Source of all values: a machine-learned model estimating the named method's output, not calculations or measurements. Some random noise has been added.

Based on ML-predicted HSE06, the binding energy (cost of moving the two defects far apart, all species neutral) for interstitial S next to Ta substituting for Zr in ZrO2 (P21/c) is estimated at about 3.5 eV.
We report the ML-predicted HSE06 pair binding energy for substitutional Bi on the P site and one Sc atom in an interstitial position side by side in zinc-blende GaP (remark: all defects neutral) as about 0.1 eV.
Going by ML-predicted HSE06, the pair dissociation energy (energy needed to split the neutral pair into isolated neutral defects) for an extra W atom between lattice sites as a nearest neighbour of a vacant Al site in zinc-blende AlAs should be about 4.3 eV.
Result for Mn occupying one Ga site with Fe on the Ga sublattice as its nearest neighbour in Ga2O3 (remark: all defects neutral), ML-predicted HSE06 level, binding energy: 1.09 eV.
Q: What is the ML-predicted HSE06 pair binding strength (energy by which the neutral pair lies below its separate neutral constituents) for the nearest-neighbour pair of the Se-on-C substitution and Re on the Si sublattice in 4H-SiC? A: 2.5 eV.
System: the 1NN complex of a single Hf interstitial with one Si atom in place of a host Ga atom in zinc-blende GaAs; functional: ML-predicted HSE06; complex binding energy (sum of the two neutral formation energies minus that of the neutral pair): 0.4 eV.
If ML-predicted HSE06 is used for a single As atom replacing Zn and the V_Te defect side by side in zinc-blende ZnTe, the resulting neutral complex binding energy is 1.9 eV.
In the ML-predicted HSE06 description of a single C atom replacing Sr paired with substitutional C on the Sr site at nearest-neighbour distance in SrTiO3 (I4/mcm), the neutral complex binding energy is 0.5 eV.
Modelling an extra Nb atom on the monolayer with one Sc atom in place of a host W atom as its nearest neighbour in monolayer WSe2 with ML-predicted HSE06, one finds that the pairing energy (isolated neutral defects minus neutral pair, positive if bound) is about 2.0 eV.
Result for Ti substituting for Zn next to a vacant In site in crystalline InGaZnO4, with Ga and Zn ordered in rows (remark: all defects neutral), ML-predicted HSE06 level, defect-defect binding energy: 4.0 eV.
The short answer is that the ML-predicted HSE06 defect binding energy (pair and separate parts all uncharged, positive means bound) for a defect pair in SiC (P63mc) with the Ni interstitial next to a single Ru interstitial is 1.4 eV.
If you need the neutral-pair binding energy for the Hf-on-Y substitution in the first coordination shell of Co substituting for Y in bixbyite Y2O3, ML-predicted HSE06 gives 0.65 eV.
For the first-neighbour pair formed by one Nb atom adsorbed on the sheet and an adsorbed Li atom in monolayer WSe2, the ML-predicted HSE06 pair binding energy (energy of the isolated neutral defects minus that of the neutral pair) is 2.00 eV.
The value we adopt for the ML-predicted HSE06 pair stabilization energy (energy saved by combining two neutral defects into a neutral complex) of F at a site normally held by O and interstitial Cu in adjacent positions in the Ga2O3 (C2/m) lattice is -0.28 eV.
System: InP containing one B atom in place of a host In atom and Sb at a site normally held by P as nearest neighbours (remark: all defects neutral); functional: ML-predicted HSE06; pair binding energy: 0.44 eV.
In the ML-predicted HSE06 description of the nearest-neighbour pair of the O-on-Se substitution and Ag at a site normally held by Mo in monolayer MoSe2, the pair dissociation energy (energy needed to split the neutral pair into isolated neutral defects) is about 0.6 eV.
In the ML-predicted HSE06 description of interstitial Mn taken up by a vacant O site in orthorhombic Si2N2O (remark: all defects neutral), the binding energy is 2.9 eV.
If ML-predicted HSE06 is used for the Zn_C substitutional defect directly beside an extra Ti atom between lattice sites in C, the resulting pair binding energy (neutral charge states, negative if unbound) is about 6.54 eV.
